To the reader: each result here is what a machine-learned model estimates the named functional would give, not a calculation or measurement. Some random noise has been added.

Evaluating the solute segregation energy (energy with the dopant at its preferred interface site less that with it in the semiconductor) for an interstitial aluminum atom where Os meets Si(111) (remark: an idealized interface) with ML-DFT-r2SCAN gives about -2.3 eV.
For the Hf5Si3 (Mn5Si3 type)/Ge(110) heterointerface hosting phosphorus on a host lattice site (remark: an idealized interface), the segregation energy (minimum dopant energy over interface sites minus its energy within the semiconductor) at the ML-DFT-r2SCAN level of theory is -1.75 eV.
System: an extra cobalt atom between lattice sites at the interface of Hf on Ge(110) (remark: an idealized interface); functional: ML-DFT-r2SCAN; bulk-to-interface segregation energy: about -2.5 eV.
The short answer is that the ML-DFT-r2SCAN segregation energy (energy change on moving the dopant from inside the semiconductor to its most stable interface site) for bismuth on a host lattice site at the interface of PtSi on Ge(111) (remark: an idealized interface) is -0.94 eV.
The ML-DFT-r2SCAN result for the solute segregation energy (energy with the dopant at its preferred interface site less that with it in the semiconductor) of a single tin atom replacing Si at the interface that Si(001) forms with a-Hf0.6Mg0.4O1.6 (remark: an idealized interface; a learned potential made the glass) is -0.1 eV.
The value we adopt for the ML-DFT-r2SCAN energy of segregation (dopant at the optimal interface site minus dopant in the semiconductor) of an interstitial chlorine atom in the interfacial region of VGe2/Si(111) (remark: an idealized interface) is -4.49 eV.
The ML-DFT-r2SCAN prediction for the segregation energy of one niobium atom in an interstitial position at the interface between MoSi2 (MoSi2 type) and Ge(111) (remark: an idealized interface) is about -3.19 eV.
The ML-DFT-r2SCAN result for the segregation energy (energy change on moving the dopant from inside the semiconductor to its most stable interface site) of a single iron interstitial located at the SiGe(110)/Pb boundary (remark: an idealized interface) is -1.01 eV.
For reference, the ML-DFT-r2SCAN best-site segregation energy (interface minus semiconductor interior) for interstitial tungsten at the interface between TaSi2 and Ge(111) (remark: an idealized interface) is -3.7 eV.
Our ML-DFT-r2SCAN estimate of the segregation energy (final minus initial energy as the dopant leaves the semiconductor interior for the best interface site) for a substitutional indium atom at the boundary between Si(001) and a film of Sn (remark: an idealized interface) is about -0.78 eV.
With the ML-DFT-r2SCAN functional, the segregation energy (minimum dopant energy over interface sites minus its energy within the semiconductor) for the Te_Si substitutional defect at the buried interface of Pb-covered SiGe(110) (remark: an idealized interface) works out to -2.76 eV.
For reference, the ML-DFT-r2SCAN segregation energy (negative when the best interface site is more stable than a site inside the semiconductor) for a substitutional carbon atom at the boundary between Si(001) and a film of LaGa2 (remark: an idealized interface) is about -0.7 eV.
The ML-DFT-r2SCAN prediction for the energy of segregation (dopant at the optimal interface site minus dopant in the semiconductor) of the Ta_i defect located at the Si(001)/NbNi3 boundary (remark: an idealized interface) is about -2.5 eV.
Question: For zinc on the Si sublattice at the interface between Cr3Ga (relaxed from COD 1524415) and Si(110) (remark: an idealized interface), what is the segregation energy in ML-DFT-r2SCAN? Answer: -1.6 eV.
For antimony on a host lattice site located at the Ge(111)/Gd3Si5 boundary (remark: an idealized interface), the segregation energy (energy change on moving the dopant from inside the semiconductor to its most stable interface site) at the ML-DFT-r2SCAN level of theory is -1.3 eV.
For the segregation energy per dopant atom of an interface between WSi2 and Ge(001) containing one carbon atom in an interstitial position (remark: an idealized interface), ML-DFT-r2SCAN yields -2.44 eV.
ML-DFT-r2SCAN puts the best-site segregation energy for nitrogen substituting for Si at the boundary between Si(001) and a film of ZrIr2 (remark: an idealized interface) at -2.0 eV.
